Estimates for ideal, clean interfaces

Fdd2 Y$_3$Ge$_5$(011) deposited on Fm-3m Ac(100) was studied in ML-estimated r2SCAN+rVV10, where its work of separation equals 2.4 J/m2. Within ML-estimated r2SCAN+rVV10, Im-3m Fe(100) on F-43m SiC(100) (remark: this method failed a lab check: work of separation) is found to have a work of separation of 6 J/m2.